Machine-learning estimates for known or invented materials (not first-principles results):

melt-quenched amorphous phosphorus-selenium-sulfur (43 at.% P, 6 at.% Se and 51 at.% S) was studied in ML-r2SCAN+rVV10 (remark: a learned potential made the glass), where its Young modulus equals 13.7 GPa.
Within ML-r2SCAN+rVV10, melt-quenched amorphous Si0.813C0.187:H (9 at.% H, 2.099 g/cm3) (remark: a learned potential made the glass) is found to have a Young modulus of 101 GPa.
Within ML-r2SCAN+rVV10, melt-quenched amorphous Li18.5Al14.9Si11.7O55 (remark: a learned potential made the glass) is found to have a Young modulus of 87 GPa.
Within ML-r²SCAN, melt-quenched amorphous strontium-tantalum-tungsten-germanium (12 at.% Sr, 8 at.% Ta, 4 at.% W and 76 at.% Ge) (remark: a learned potential made the glass; the modulus is about 15% above a fully relaxed glass's) is found to have a Young modulus of 67 GPa.